Rough figures, taken from calculations and perturbed at random.

The value we adopt for the approximate r²SCAN+rVV10 with HSE06 band edges electron barrier from the lower sheet into the upper of a vertical SiH/hafnium nitride bromide heterostructure of monolayers is about 1.21 eV.
We report the approximate r²SCAN+rVV10 with HSE06 band edges electron barrier from the lower sheet into the upper for Mo0.25W0.75S2 on MoSeTe as -0.63 eV.
In the case of LaOBr on GeI2, the electron barrier from the lower sheet into the upper from approximate r²SCAN+rVV10 with HSE06 band edges is about 1.2 eV.
What does approximate r²SCAN+rVV10 with HSE06 band edges give for the electron barrier from the lower sheet into the upper of a vertical PbBi₂Te₄/Bi₂Te₂S heterostructure of monolayers? -0.1 eV.
For a vertical antimony telluride/MoSi₂N₄ heterostructure of monolayers, the electron barrier from the lower sheet into the upper expected from approximate r²SCAN+rVV10 with HSE06 band edges is about -0.7 eV.
System: a vertical PtTeSe/WTeSe heterostructure of monolayers; functional: approximate r²SCAN+rVV10 with HSE06 band edges; electron barrier from the lower sheet into the upper: about -0.37 eV.
The approximate r²SCAN+rVV10 with HSE06 band edges result for the electron barrier from the lower sheet into the upper of a vertical antimony triiodide/zirconium disulfide heterostructure of monolayers is about 0.9 eV.
The value we adopt for the approximate r²SCAN+rVV10 with HSE06 band edges electron barrier from the lower sheet into the upper of a vertical gallium selenide/MoTeS heterostructure of monolayers is about 1.06 eV.
Question: For MoSe2 on SiH, what is the electron barrier from the lower sheet into the upper in approximate r²SCAN+rVV10 with HSE06 band edges? Answer: about -1.1 eV.
The value we adopt for the approximate r²SCAN+rVV10 with HSE06 band edges electron barrier from the lower sheet into the upper of a vertical tungsten diselenide/hafnium nitride chloride heterostructure of monolayers is about 0.4 eV.
